Approximate values: calculated results with some random noise added.

We consider Li migration by the interstitial mechanism in AlN (P63mc, wurtzite, charge +1), for which the approximate r²SCAN upper limit on E_mig for 3D diffusion is 2.08 eV.
Using approximate r²SCAN, we find that the upper limit on E_mig for 3D diffusion for N migration by the interstitial mechanism in Ga2O3 (C2/m, β-phase, charge +1, unpaired electrons: 2) (remark: If the spin changes on the way, to 0 unpaired electrons, the barrier in r2SCAN could be as low as 1.16 eV, or lower if opposite spins part; If the spin changes on the way, to 0 unpaired electrons, the barrier in HSE06 could be as low as 1.17 eV, or lower if opposite spins part; In r2SCAN, in the smaller cell, this record's own spin lies at only 1.11 eV at the highest saddle of the path with 0 unpaired electrons) is about 2.8 eV.
Question: For diffusion of zinc-site magnesium via zinc vacancies in OZn (#186, wurtzite, charge state -2), what is the upper limit on E_mig for 3D diffusion in approximate r²SCAN? Answer: about 1.21 eV.
Within the approximate r²SCAN approximation, the upper limit on E_mig for 3D diffusion for Fe migration by the interstitial mechanism in SnO2 (P42/mnm, rutile, charge +3, unpaired electrons: 5) takes the value about 2.2 eV.
Evaluating the upper limit on E_mig for 3D diffusion for diffusion of titanium-site niobium via titanium vacancies in Ti (#194, hcp) with approximate r²SCAN gives 0.22 eV.
For In migration by the vacancy mechanism in Ti (P63/mmc, hcp, on Ti's site, paired with a vacancy of Ti), the approximate r²SCAN upper limit on E_mig for 3D diffusion is 0.4 eV.
Approximate r²SCAN upper limit on E_mig for 3D diffusion for migration of the chromium interstitial in HfO4Zr (#7, ordered ferroelectric, charge state +3, unpaired electrons: 3): about 3.7 eV.
Turning to migration of the germanium interstitial in Al2O3 (#167, corundum, charge state 0), the approximate r²SCAN upper limit on E_mig for 3D diffusion amounts to about 2.1 eV.
The upper limit on E_mig for 3D diffusion for migration of the chlorine interstitial in O2Zr (#14, monoclinic, charge state +1) (remark: The r2SCAN search in 96 sites also met a path whose top is at only about 1.2 eV), according to approximate r²SCAN, is 2.97 eV.
When migration of the tantalum interstitial in Se2W (#194, bulk 2H, charge state 0, unpaired electrons: 5) (remark: If the spin changes on the way, to 1 unpaired electrons, the barrier in r2SCAN could be as low as 1.43 eV; If the spin changes on the way, to 3 unpaired electrons, the barrier in r2SCAN in the smaller cell could be as low as 1.36 eV) is treated with approximate r²SCAN, the upper limit on E_mig for 3D diffusion is 2.57 eV.
Approximate r²SCAN predicts the upper limit on E_mig for 3D diffusion for Na migration by the interstitial mechanism in Y3Al5O12 (Ia-3d, garnet, charge +1) to be 0.89 eV.
Method: approximate r²SCAN; property: upper limit on E_mig for 3D diffusion; structure: migration of the cobalt interstitial in BeO (#186, wurtzite, charge state +1, unpaired electrons: 2); value: 1.48 eV.
For migration of the boron interstitial in Co (#194, hcp), the approximate r²SCAN upper limit on E_mig for 3D diffusion is about 1.69 eV.
For the upper limit on E_mig for 3D diffusion for migration of the gallium interstitial in CSi (#186, 4H, charge state +3), the approximate r²SCAN value is about 2.56 eV.
